ML-r²SCAN gives Ba4Hf3O10 (P-1, no. 2) an electron effective mass of 0.7 mₑ. ML-r²SCAN predicts that a dilute solid solution of silicon in W has a dissolution energy from the elemental solute of 0.5 eV. ML-r2SCAN+rVV10 predicts that the hexagonal V2AlC(10-10)/tetragonal RbN3(001) interface (remark: this method failed a lab check) has a work of separation of 0.8 J m-2. ML-r2SCAN with HSE06's shift predicts that amorphous Ni48Al32Hf20 oxide (remark: a learned potential made the glass; this method failed a lab check) has a predicted Tauc gap of 4.6 eV. ML-r2SCAN with HSE06 band edges gives Al substituting for Mg in MgS3Zn2 (Imm2, no. 44) (in the growth that favours it most) (remark: further charges may be stable) a midgap formation energy of -0.5 eV. ML-r²SCAN predicts that AgCK5O7 (R3m, no. 160) has a formation enthalpy of -1.5 eV atom⁻¹. ML-r²SCAN predicts that amorphous Si56Al44 oxide (remark: a learned potential made the glass) has a ΔEf of -3.0 eV atom⁻¹. ML-HSE06 + SOC gives the In0.3125Ga0.6875As0.375Sb0.625/Al0.9375Ga0.0625As0.5Sb0.5 heterojunction on InAs(001) (remark: this method failed a lab check) a conduction-band edge of Al0.9375Ga0.0625As0.5Sb0.5 above that of In0.3125Ga0.6875As0.375Sb0.625 of 0.6 eV. ML-r2SCAN+rVV10 gives the P_Sb + Sb_P antisite pair in ordered InSb0.75P0.25 (P-43m, no. 215) (charge: 0) a ΔE for site exchange of a nearby atom pair of -0.1 eV. ML-HSE06+D3 predicts that AlSb has a predicted band gap of 1.7 eV. ML-r²SCAN gives a (010)-oriented C4GaNSi4 surface (C2, no. 5) an ionisation energy of 5.4 eV. ML-r2SCAN+rVV10 predicts that Bi2O7Ra2 (Imma, no. 74) has a formation enthalpy of -1.8 eV atom⁻¹.